Surrogate-model predictions

Task: estimate the estimated HSE06 result for the Mo_{Zr}-Ta_{Zr} complex in monoclinic O2Zr (remark: shallow levels aren't counted).
Answer: E_CBM - E(0/+1) 0.92 eV

Q: What does ML-estimated HSE06 give for the C_{In}-Sn_{In} complex in cubic In2O3 (remark: shallow levels aren't counted)?
A: The E(+2/+3) - E_VBM is 0.15 eV.

Task: estimate the ML-HSE06 result for the Bi_{C}-Ge_{Si} complex in 4H-CSi.
Answer: association energy (Bi_{C}• + Ge_{Si}× -> (Bi_{C}–Ge_{Si})•, energy cost of separating the pair) -0.07 eV

Task: estimate the ML-estimated HSE06 result for the Mo_{Ga}-Fe_{i} complex in wurtzite GaN.
Answer: association energy (Mo_{Ga}× + Fe_{i}• -> (Mo_{Ga}–Fe_{i})•, energy cost of separating the pair) 0.79 eV

Q: What does ML-HSE06 give for the Ba_{Ge}-S_{O} complex in quartz-type GeO2 (remark: shallow levels aren't counted)?
A: The E(+1/+2) - E_VBM is 2.19 eV.

Q: What does ML-estimated r²SCAN give for diffusion of the Ni_{Si}-v_{Si} complex in fluorite-type CoSi2?
A: The migration barrier is 1.75 eV.

Task: estimate the ML-predicted HSE06 result for Re on Hf's site next to Se on O's site in HfO2 (Pca21).
Answer: association energy (Fermi energy at mid-gap, energy cost of separating the pair) 0.7 eV

Task: estimate the ML-estimated HSE06 result for the C_{Te}-Na_{Cd} complex in cubic CdTe.
Answer: association energy (C_{Te}•• + Na_{Cd}′ -> (C_{Te}–Na_{Cd})•, energy cost of separating the pair) 1.2 eV

Q: What does estimated r²SCAN give for diffusion of the Te_{O}-v_{O} complex in rhombohedral LiO3Ta (neutral charge state)?
A: The migration barrier is 3.62 eV.

Task: estimate the ML-estimated HSE06 result for the v_{Si}-Be_{i} complex in α-quartz O2Si.
Answer: association energy (v_{Si}′′′ + Be_{i}× -> (v_{Si}–Be_{i})′′′, energy cost of separating the pair) 3.96 eV

Task: estimate the ML-HSE06 result for Ge on Si's site next to interstitial Cl in diamond cubic Si (Fd-3m).
Answer: association energy (Ge_{Si}× + Cl_{i}× -> (Ge_{Si}–Cl_{i})×, energy cost of separating the pair) -0.05 eV

Q: What does ML-estimated HSE06 give for diffusion of the Cu_{La}-v_{La} complex in hexagonal La2O3 (5- charge state)?
A: The migration barrier is 1.22 eV.

Q: What does ML-estimated HSE06 give for Mn migration by the interstitial mechanism in InP (F-43m) (zinc-blende, charge +3)?
A: The migration barrier is 1.2 eV.

Q: What does ML-predicted HSE06 give for Ga on Ti's site next to Zn on Ti's site in rutile TiO2 (P42/mnm)?
A: The association energy (Ga_{Ti}′ + Zn_{Ti}′′ -> (Ga_{Ti}–Zn_{Ti})′′′, energy cost of separating the pair) is -0.11 eV.

Task: estimate the estimated HSE06 result for the Be_{Sc}-Si_{Sc} complex in cubic O3Sc2.
Answer: association energy (Be_{Sc}• + Si_{Sc}• -> (Be_{Sc}–Si_{Sc})••, energy cost of separating the pair) 0.74 eV

Task: estimate the ML-estimated HSE06 result for the K_{i}-Na_{i} complex in β-Ga2O3.
Answer: association energy (Fermi level at the host's own trapped hole's level, energy cost of separating the pair) -0.21 eV

Q: What does estimated HSE06 give for the Re_{Al}-Mn_{i} complex in 2H-AlN?
A: The association energy (Re_{Al}•• + Mn_{i}• -> (Re_{Al}–Mn_{i})•••, energy cost of separating the pair) is -0.61 eV.

Q: What does ML-HSE06 give for Li migration by the vacancy mechanism in Al2O3 (C2/m) (θ-phase, on Al's site, paired with a vacancy of Al, charge -5)?
A: The migration barrier is 2.21 eV.

Task: estimate the ML-predicted HSE06 result for the Ag_{Hf}-v_{Hf} complex in ordered Hf0.5Zr0.5O2 (Pc) (an ordered alloy).
Answer: association energy (Ag_{Hf}′ + v_{Hf}× -> (Ag_{Hf}–v_{Hf})′, energy cost of separating the pair) 1.22 eV

Task: estimate the ML-HSE06 result for Na on Si's site next to a vacancy of N in beta-Si3N4 (P63/m).
Answer: association energy (Fermi energy at the conduction band edge, energy cost of separating the pair) -0.9 eV

Q: What does ML-estimated HSE06 give for the Si_{Y}-Be_{i} complex in cubic O3Y2 (Ia-3)?
A: The association energy (Si_{Y}• + Be_{i}•• -> (Si_{Y}–Be_{i})•••, energy cost of separating the pair) is 0.61 eV.

Q: What does ML-estimated HSE06 give for the P_{As}-Ti_{B} complex in cubic AsB (F-43m)?
A: The association energy (P_{As}× + Ti_{B}× -> (P_{As}–Ti_{B})×, energy cost of separating the pair) is 0.39 eV.

Task: estimate the ML-HSE06 result for the P_{O}-Na_{i} complex in sinoite (N2OSi2).
Answer: association energy (P_{O}′ + Na_{i}• -> (P_{O}–Na_{i})×, energy cost of separating the pair) 1.23 eV

Q: What does ML-predicted HSE06 give for the Cd_{B}-Zr_{B} complex in h-BN (remark: shallow levels aren't counted)?
A: The E_CBM - E(0/+1) is 4.43 eV.

Q: What does ML-estimated HSE06 give for the Mn_{In}-Si_{O} complex in GaInO4Zn (P2/m) (an ordered alloy) (remark: shallow levels aren't counted)?
A: The E(+2/+4) - E_VBM is 1.42 eV.

Q: What does estimated HSE06 give for the La_{Ge}-Zn_{Ge} complex in Ge-I?
A: The association energy (La_{Ge}• + Zn_{Ge}′′ -> (La_{Ge}–Zn_{Ge})′, energy cost of separating the pair) is 1.21 eV.

Q: What does ML-HSE06 give for the Nb_{Sn}-S_{O} complex in tetragonal rutile O2Sn?
A: The association energy (Fermi energy at mid-gap, energy cost of separating the pair) is -0.02 eV.

Q: What does ML-estimated r²SCAN give for diffusion of the Br_{F}-v_{F} complex in orthorhombic F3Y (1- charge state)?
A: The migration barrier is 2.21 eV.

Q: What does estimated HSE06 give for Ga on As's site next to a vacancy of As in zinc-blende AlAs (F-43m)?
A: The association energy (neutral pair from neutral constituents, energy cost of separating the pair) is 1.41 eV.

Q: What does ML-predicted HSE06 give for the O_{As}-Na_{i} complex in CuAu-I ordered In0.5Ga0.5As (an ordered alloy)?
A: The association energy (O_{As}• + Na_{i}• + 2 e⁻ -> (O_{As}–Na_{i})×, energy cost of separating the pair) is 0.24 eV.

Task: estimate the ML-estimated HSE06 result for the B_{La}-Hf_{Al} complex in rhombohedral AlLaO3 (remark: shallow levels aren't counted).
Answer: E(-1/+1) - E_VBM 4.29 eV

Q: What does ML-predicted HSE06 give for the Cu_{i}-F_{i} complex in romarchite (OSn)?
A: The association energy (neutral pair from neutral constituents, energy cost of separating the pair) is 1 eV.